HgSb2O2F8 (P-1) by ML-r²SCAN+rVV10 shifted to the HSE06 gap → optical absorption edge at 10 μm⁻¹ (direct transitions only) 5.68 eV
BiCdSe2Cl (C2/m, No. 12) by ML-r²SCAN+rVV10 shifted to the HSE06 gap → optical absorption edge at 10 μm⁻¹ (direct transitions only) 2.77 eV
Zn2PI (Pna21, No. 33) by ML-r²SCAN+rVV10 shifted to the HSE06 gap → optical absorption edge at 10 μm⁻¹ (direct transitions only) 3.74 eV
K2AgCuF8 (Immm, No. 71) by ML-r²SCAN shifted to the HSE06 gap → optical absorption edge at 10 μm⁻¹ (direct transitions only) 4.17 eV
SrCdSnS4 (Fdd2, No. 43) by ML-r²SCAN+rVV10 shifted to the HSE06 gap → optical absorption edge at 10 μm⁻¹ (direct transitions only) 3.77 eV
Ra4ZrSnNF11 (P2/c, No. 13) by ML-r²SCAN shifted to the HSE06 gap → optical absorption edge at 10 μm⁻¹ (direct transitions only) 4.42 eV
LaMnPO (Pmc21, No. 26) by ML-r²SCAN shifted to the HSE06 gap → optical absorption edge at 10 μm⁻¹ (direct transitions only) 1.90 eV
Sr3CaPF5 (P3121) by ML-r²SCAN shifted to the HSE06 gap → optical absorption edge at 10 μm⁻¹ (direct transitions only) 3.37 eV